Surrogate-model predictions for known or invented materials:

With ML-r²SCAN+rVV10, we obtain for Sc₂BiO (scandium bismuth oxide) (P4/nmm) a formation energy of -1.98 eV per atom. With ML-r²SCAN, we obtain for YRh₅/AlGaN₂(0001) an interface energy of 0.44 J/m². Calculations on melt-quenched amorphous As₁₇Ge₂₀Si₁₀Te₅₃ with ML-HSE06 (remark: a learned potential made the glass) yield an estimated gap without tail states of 1.42 eV. Calculations on Ca8PtAu2 (C2/m) with ML-r²SCAN yield an estimated band gap of 0.00 eV. With ML-r²SCAN+rVV10 with HSE06 band edges, we obtain for the titanium nitride (110)/1L lead iodide contact (remark: this method failed a lab check) an electron barrier of 0.61 eV. Calculations on barium zirconate/BaZrₓSn₁₋ₓO₃ (x = 0.5), strained to BaSnO₃ (001) with an ML model of a dielectric-dependent hybrid+SOC (remark: this method failed a lab check) yield a hole barrier from the first layer into the second of 0.13 eV. Calculations on the Zn impurity in HCP Co at T = 450 K with ML-r²SCAN yield a free energy of segregation to grain boundaries of -0.13 eV. With ML-r²SCAN+rVV10, we obtain for ordered CsSn₀.₅Ge₀.₅Te₂ (P2₁/c) (temperature: 300) a mean lattice thermal conductivity with one isotope of each element at 300 K by the Boltzmann equation in r2SCAN of 0.240 W/(m K).